Machine-learning estimates, not calculations

| Formula | Functional | Remark | Work of separation [J/m²] |
|---|---|---|---|
| hexagonal MoC(10-10) grown on cubic Nb3Al2C(100) | ML-predicted r²SCAN+rVV10 | - | 4.32 |
| orthorhombic Ta5B6(010) grown on tetragonal Ba2PbO4(001) | ML-predicted r²SCAN+rVV10 | this method failed a lab check: work of separation | 1.53 |
| 413 MAX phase AlTi4N3(0001) grown on hexagonal Tm(10-10) | ML-predicted r²SCAN+rVV10 | - | 3.16 |
| orthorhombic Nb2C(100) grown on wurtz-stannite Cu2CdSiS4(010) | ML-predicted r²SCAN+rVV10 | this method failed a lab check: work of separation | 2.16 |
| CoAl(110)/lithium niobate-structured LiNbO3(11−20) stack | ML-predicted r²SCAN+rVV10 | this method failed a lab check: a work of adhesion's change between two substrates | 1.38 |
| R-3m Sb(0001) on R-3m Th3N4(0001) | ML-predicted r²SCAN+rVV10 | this method failed a lab check: work of separation | 0.5 |
| orthorhombic BaAg2(011) grown on monoclinic HfZrO4(10-2) [ferroelectric hafnia (210)] | ML-predicted r²SCAN+rVV10 | this method failed a lab check: work of separation | 1.7 |
| Im-3m K(110) on Pm-3n Nb3Te(110) | ML-predicted r²SCAN+rVV10 | - | 0.88 |